Learned estimates of DFT results for real and hypothetical materials:

ML-r²SCAN+rVV10 predicts that CrNbTe₅ in P2₁/m has a mass-specific isochoric heat capacity at 298 K of 0.216 J g⁻¹ K⁻¹.
ML-r2SCAN predicts that Rb₂UWSb₂O₁₂ in P1̄ has a mass-specific isochoric heat capacity at 298 K of 0.337 J g⁻¹ K⁻¹.
ML-r2SCAN gives Cu3Ni in Pm-3m a mass-specific isochoric heat capacity at 298 K of 0.374 J g⁻¹ K⁻¹.
ML-r2SCAN predicts that Cs₂Rb₂TeO₅ in Pm has a mass-specific isochoric heat capacity at 298 K of 0.332 J g⁻¹ K⁻¹.
ML-r2SCAN gives KSbO3-type AgBiO₃ a mass-specific isochoric heat capacity at 298 K of 0.285 J g⁻¹ K⁻¹.
ML-r2SCAN predicts that LaAgO₂ in Immm has a mass-specific isochoric heat capacity at 298 K of 0.308 J g⁻¹ K⁻¹.
ML-r2SCAN predicts that Y4Al3IrO16 in Pmm2 has a mass-specific isochoric heat capacity at 298 K of 0.484 J g⁻¹ K⁻¹.
ML-r2SCAN gives La2SiO4(CN2) in P-1 a mass-specific isochoric heat capacity at 298 K of 0.430 J g⁻¹ K⁻¹.
ML-r²SCAN+rVV10 predicts that CsBa₃TaS₆ in R3̄c has a mass-specific isochoric heat capacity at 298 K of 0.279 J g⁻¹ K⁻¹.
ML-r²SCAN+rVV10 gives ScI3 in R-3 a mass-specific isochoric heat capacity at 298 K of 0.227 J g⁻¹ K⁻¹.
ML-r²SCAN+rVV10 gives Ti2ZrS6 in C2/m a mass-specific isochoric heat capacity at 298 K of 0.527 J g⁻¹ K⁻¹.
ML-r2SCAN predicts that Ta₅Ga₄ in P6₃/mcm has a mass-specific isochoric heat capacity at 298 K of 0.180 J g⁻¹ K⁻¹.
ML-r2SCAN predicts that AgBiF4 in I4/mcm has a mass-specific isochoric heat capacity at 298 K of 0.353 J g⁻¹ K⁻¹.
ML-r2SCAN gives Y₂ScZn₂P₃F in P6̄m2 a mass-specific isochoric heat capacity at 298 K of 0.440 J g⁻¹ K⁻¹.
ML-r²SCAN+rVV10 gives BaSrCdSe₃ in Pnma a mass-specific isochoric heat capacity at 298 K of 0.254 J g⁻¹ K⁻¹.
ML-r2SCAN predicts that PtSi₂₃ in Pm3̄n has a mass-specific isochoric heat capacity at 298 K of 0.566 J g⁻¹ K⁻¹.
ML-r2SCAN gives ordered Ba₀.₇₅Sr₀.₂₅F₂ in I4/mmm a mass-specific isochoric heat capacity at 298 K of 0.426 J g⁻¹ K⁻¹.
ML-r2SCAN gives BiRhTeO6 in P-31c a mass-specific isochoric heat capacity at 298 K of 0.314 J g⁻¹ K⁻¹.
ML-r2SCAN predicts that Ba₂InPt₂Au in Pnma has a mass-specific isochoric heat capacity at 298 K of 0.152 J g⁻¹ K⁻¹.
ML-r²SCAN+U gives perovskite ScCrO₃ a mass-specific isochoric heat capacity at 298 K of 0.634 J g⁻¹ K⁻¹.
ML-r²SCAN+rVV10 gives KClO4 in Pnma a mass-specific isochoric heat capacity at 298 K of 0.761 J g⁻¹ K⁻¹.
ML-r2SCAN gives CaB₂O₂(OH)₄ in P2₁2₁2 a mass-specific isochoric heat capacity at 298 K of 1.01 J g⁻¹ K⁻¹.
ML-r²SCAN+rVV10 predicts that Al6InGaAs8 in P-43m has a mass-specific isochoric heat capacity at 298 K of 0.379 J g⁻¹ K⁻¹.
ML-r²SCAN+rVV10 predicts that CsZnTe in Pmma has a mass-specific isochoric heat capacity at 298 K of 0.223 J g⁻¹ K⁻¹.
ML-r2SCAN gives GaMgPd in Amm2 a mass-specific isochoric heat capacity at 298 K of 0.354 J g⁻¹ K⁻¹.
ML-r2SCAN predicts that Al₂In₄SiSe₅S₂ in C2 has a mass-specific isochoric heat capacity at 298 K of 0.320 J g⁻¹ K⁻¹.
ML-r2SCAN gives Sr₃CaIrO₆ in R3̄c a mass-specific isochoric heat capacity at 298 K of 0.390 J g⁻¹ K⁻¹.
ML-r²SCAN+rVV10 predicts that C4H2Br3O4Rb in P21/c has a mass-specific isochoric heat capacity at 298 K of 0.480 J g⁻¹ K⁻¹.
ML-r²SCAN+rVV10 predicts that NaDy2Cl7 in Pnma has a mass-specific isochoric heat capacity at 298 K of 0.393 J g⁻¹ K⁻¹.
ML-r2SCAN predicts that Ca₆Cr₉Fe₃Ni₃S₂₈ in R3̄m has a mass-specific isochoric heat capacity at 298 K of 0.562 J g⁻¹ K⁻¹.
ML-r2SCAN predicts that Pd₉Pt₂Au in P4/mmm has a mass-specific isochoric heat capacity at 298 K of 0.186 J g⁻¹ K⁻¹.
ML-r²SCAN+rVV10 gives Si₁₅As₁₆P₂S₁₅ in P1 a mass-specific isochoric heat capacity at 298 K of 0.476 J g⁻¹ K⁻¹.